Estimates, from a fitted model

For each compound: ML-estimated band gap [electron volts]; ML-estimated shear modulus [GPa]
Ag1 Dy1 Te3 Zn1, 1.09 19
R-3m NiO0.3F0.7, 2.39 51
Cs2DyAg3Se4, 1.83 16
Hg2 I2 O5 W1, 2.71 16
CsTb9(Be2Se9)2, 1.97 26
YV0.92As0.08Se2O8, 2.67 39
Bi1.08Gd0.92O3, 3.14 42
Cu6 Ge6 H12 S24, 2.45 18
Ba2 N6 Nb1 Ni1, 1.32 43
W0.1Te0.9O2, 3.42 25
Rb0.98Cs0.02Cl, 8.35 7.5
P-1 Li0.9Rb0.1ZnBO3, 3.44 34
Li8CeTe6, 1.70 16
B1 In6 N3 O18, 3.76 26
F3 K1 Mo1 O2, 4.02 13
Zr8O15, 5.35 100
Bi2.21La1.79O12Ti3, 3.52 62
tetragonal Ti0.94Al0.06O2 (P42/mnm), 3.19 110
RbGa3SiS7, 3.68 20
Ga5 K1 S12 Zn4, 3.20 24
In1.8Sc0.2O3, 3.70 64
K0.8Na0.2F, 10.34 18
Ba1.5Sr1.5IrNiO6, 0.63 47
Mo0.99Ni0.01S2, 1.80 39